Estimates for ideal, clean interfaces

When the orthorhombic SrCaGe(100)/tetragonal YPO4(110) interface is calculated with ML-predicted r2SCAN+rVV10, the work of separation is 0.62 J/m².